F-43m ZnSe(110) on Pnma GeS(100)
functional: ML-r²SCAN+rVV10 with HSE06 band edges
valence band offset ΔE_v (positive if lower in GeS): -0.96 eV

Lu2Sn2O7(110) deposited on BaSrTi2O6(100) [perovskite (110)]
functional: ML-r²SCAN+rVV10 with HSE06 band edges
valence band offset ΔE_v (positive if lower in BaSrTi2O6): -0.48 eV

CaCrO4(101) deposited on RuSb2(010)
functional: ML-r²SCAN+rVV10 with HSE06 band edges
valence band offset ΔE_v (positive if lower in RuSb2): -2.67 eV

TiNiSn(100) deposited on Y2GeO5(20-1)
functional: ML-r²SCAN+rVV10 with HSE06 band edges
valence band offset ΔE_v (positive if lower in Y2GeO5): 3.79 eV

Fm-3m PbF2(111) on R-3m RbHoSe2(0001)
functional: ML-r²SCAN+rVV10 with HSE06 band edges
remark: 4f levels left out
valence band offset ΔE_v (positive if lower in RbHoSe2): -4.65 eV

Ge4As2Te7(0001) deposited on LuNbO4(110)
functional: ML-r²SCAN+rVV10 with HSE06 band edges
valence band offset ΔE_v (positive if lower in LuNbO4): 2.08 eV

Nd2S3(100) deposited on HfGeTe4(010), lattice match 2
functional: ML-r²SCAN+rVV10 with HSE06 band edges
remark: 4f levels left out
valence band offset ΔE_v (positive if lower in HfGeTe4): -1.36 eV

MgAl2O4(100) deposited on ZnF2(101)
functional: ML-r²SCAN+rVV10 with HSE06 band edges
valence band offset ΔE_v (positive if lower in ZnF2): 1.11 eV